These calculated values have been blurred a little, so none is exact

AsGa, V_Ga-mediated Zr_Ga diffusion, doubly negative | approximate HSE06 | migration barrier for 3D diffusion 1.93 eV
GaN, nearest-neighbor In_Ga–Mg_Ga pair | approximate HSE06 (remark: a level of In_Ga–Mg_Ga(0) may be missing) | E_bind for In_Ga[0] + Mg_Ga[0] -> (In_Ga–Mg_Ga)[0] (positive means attraction) 0.02 eV
4H-CSi, nearest-neighbor Sc_Si–Fᵢ pair | approximate HSE06 | transition level ε(1+/0) measured from the VBM 0.09 eV
wurtzite AlN [P63mc], Zn on Al's site next to a vacancy of Al | approximate HSE06 (remark: Zn_Al–v_Al can rearrange into a lower defect) | transition level ε(0/1-) measured from the VBM 1.67 eV
hafnon (HfO₄Si), nearest-neighbor Al_Si–Si_Hf pair | approximate HSE06 (remark: Al_Si–Si_Hf can rearrange into a lower defect) | E_bind for Al_Si[1-] + Si_Hf[2-] -> (Al_Si–Si_Hf)[3-] (positive means attraction) 0.12 eV
SeZn, Zrᵢ diffusion, doubly positive, unpaired electrons: 2 | approximate r2SCAN (remark: The search reached its limit of time before it had tried every likely hop, so a lower path is likelier than usual; If the spin changes on the way, to 0 unpaired electrons, the barrier in r2SCAN could be as low as 0.74 eV; If the spin changes on the way, to 0 unpaired electrons, the barrier in HSE06 could be as low as 0.90 eV) | migration barrier for 3D diffusion 1.17 eV
Si, nearest-neighbor Fᵢ–Hᵢ pair | approximate HSE06 | E_bind for EF = Ev + Eg/2 (positive means attraction) 1.13 eV
bixbyite In2O3 [Ia-3], Ti on In's site next to interstitial H | approximate HSE06 | E_bind for neutral pair from neutral constituents (positive means attraction) -0.6 eV